Learned estimates of DFT results for materials that may not exist (not calculations):

Q: What does ML-r2SCAN+rVV10 give for Cu2P8Po3Br2 in Pnnm, No. 58?
A: The average electron effective mass is 0.6 mₑ.

Q: What does ML-DFT (PBEsol) give for the Zr4ZnGa3(100) surface in Pmm2, No. 25?
A: The work function φ is 3.8 eV.

Q: What does ML-r2SCAN on a learned potential's paths give for migration of the Rb vacancy in Rb2HfSi2O7 in P21/m, No. 11 (ion charge: 3, path: the easiest)?
A: The migration energy is 0.9 eV.

Q: What does ML-r2SCAN+rVV10 with HSE06 band edges give for P4/mmm CoPt(100) on a R-3m MgAl2Se4(0001) substrate (remark: this method failed a lab check)?
A: The Schottky barrier to the conduction band is 0.3 eV.

Q: What does ML-r2SCAN+rVV10 with HSE06 band edges give for Cu(111)/CaWO4(001) (scheelite type)?
A: The Schottky barrier to the conduction band is 1.2 eV.

Q: What does ML-r2SCAN meta-GGA give for Nd7Al5Ir6Au6 in C2/m, No. 12?
A: The ΔE_f is -0.9 eV per atom.

Task: estimate the ML-r2SCAN+rVV10 result for Tl4MgI6 in Im-3m, No. 229.
Answer: ΔE_f -0.8 eV per atom

Q: What does ML-RPBE give for the CaAu3Al4(102) surface in P4/mmm, No. 123?
A: The RPBE ΔE_ads(*O) is -1.7 eV.

Task: estimate the ML-r2SCAN meta-GGA result for LaPdCuAl2 in P4/nmm.
Answer: ΔE_f -0.6 eV per atom

Q: What does ML-r2SCAN+U give for CaMn2AsO4 in C2, No. 5 (300 K)?
A: The lattice contribution to thermal conductivity in the isotopically pure limit is 2.5 W/(m K).

Task: estimate the ML-r2SCAN meta-GGA result for the Sc4TiW5(31-2) surface in C2/m, No. 12.
Answer: work function φ 3.9 eV

Q: What does ML-r2SCAN meta-GGA give for La3Y2ScGe9 in P63/mmc, No. 194?
A: The electrical resistivity at 300 K is 84 uOhm cm.

Task: estimate the ML-r2SCAN+rVV10 result for amorphous In59Zn21Ga20 oxide (remark: a learned potential made the glass).
Answer: formation energy E_f -1.8 eV per atom

Q: What does ML-r2SCAN meta-GGA give for the NiRu(100) surface in Pmma, No. 51?
A: The work function φ is 5.0 eV.

Task: estimate the ML-r2SCAN meta-GGA result for the (0001) surface of Cr7MnFe16Si8 in R3m.
Answer: surface energy σ 2.4 J m-2

Q: What does ML-r2SCAN meta-GGA give for the (201) surface of Ba2Hg3P3H in C2/m?
A: The surface energy σ is 0.4 J m-2.